Approximate values from a learned model for possibly hypothetical materials (not first-principles results)

ML-r²SCAN+rVV10 gives cubic Pb$_6$SiO$_8$ (space group F-43m) a crystallographic density D$_x$ of 8.20 g/cm3.
ML-r²SCAN+rVV10 predicts that monoclinic Ga$_4$CoGe$_9$Te$_{15}$ (space group C2/m) has a crystallographic density D$_x$ of 5.95 g/cm3.
ML-r2SCAN meta-GGA gives trigonal Co$_3$Cu$_5$ (space group P-3m1) a crystallographic density D$_x$ of 9.2 g/cm3.
ML-r2SCAN meta-GGA predicts that monoclinic Cd$_3$Ta$_4$O$_{12}$F$_2$ (space group C2/c) has a crystallographic density D$_x$ of 7.98 g/cm3.
ML-r²SCAN+rVV10 predicts that NaTaAg2Mo3SeS10 (space group P1) has a crystallographic density D$_x$ of 4.62 g/cm3.
ML-r2SCAN meta-GGA gives rhombohedral CsZr$_2$TiN$_4$ (space group R-3m) a crystallographic density D$_x$ of 6.16 g/cm3.
ML-r²SCAN+U predicts that monoclinic Ba$_3$Sr$_3$Sb$_2$Ru$_2$O$_{14}$ (space group C2/c) has a crystallographic density D$_x$ of 6.56 g/cm3.
ML-r2SCAN meta-GGA predicts that monoclinic Co$_{12}$FeCu$_2$ (space group C2/m) has a crystallographic density D$_x$ of 8.98 g/cm3.
ML-r2SCAN meta-GGA predicts that hexagonal CaGaSi (space group P-6m2) has a crystallographic density D$_x$ of 3.48 g/cm3.
ML-r2SCAN meta-GGA gives orthorhombic Hf$_3$TcSb$_4$ (space group Imm2) a crystallographic density D$_x$ of 10.3 g/cm3.
ML-r2SCAN meta-GGA predicts that RaRh2O(FeO3)2 (space group R32) has a crystallographic density D$_x$ of 6.14 g/cm3.
ML-r²SCAN+rVV10 predicts that orthorhombic Y$_2$ScSe$_4$ (space group Imma) has a crystallographic density D$_x$ of 5.03 g/cm3.